{"formula": "ZrTiBi", "sg": "I4/mmm", "xc": "ML-r2SCAN", "elastic constant (C11) [GPa]": 126}
{"formula": "Sc12Al3Zn9Ir10", "sg": "P-6m2, #187", "xc": "ML-r2SCAN", "elastic constant (C11) [GPa]": 198}
{"formula": "La2RhGe6", "sg": "P-3m1, #164", "xc": "ML-r2SCAN", "elastic constant (C11) [GPa]": 143}
{"formula": "Y3Rh2IrPt3", "sg": "P-62m, #189", "xc": "ML-r2SCAN", "elastic constant (C11) [GPa]": 240}
{"formula": "FeSbAu", "sg": "P2_1/c, #14", "xc": "ML-r2SCAN", "elastic constant (C11) [GPa]": 128}
{"formula": "K2CrTiO6", "sg": "Fm-3m, #225", "xc": "ML-r2SCAN", "elastic constant (C11) [GPa]": 253}
{"formula": "Th2Co4B6Pd", "sg": "R-3m", "xc": "ML-r2SCAN", "elastic constant (C11) [GPa]": 359}
{"formula": "C4H6NiN8", "sg": "P2_1/c, #14", "xc": "ML-r²SCAN+rVV10", "elastic constant (C11) [GPa]": 38}